Task: estimate the ML-DFT (r2SCAN) result for monoclinic BGaK2O4 [P21/c, No. 14].
Answer: cohesive energy 5.03 eV atom⁻¹

Task: estimate the ML-DFT (r2SCAN) result for tetragonal Ti4Rh3Al intermetallic [P4/mmm, No. 123].
Answer: 650 nm reflectance 53.0 %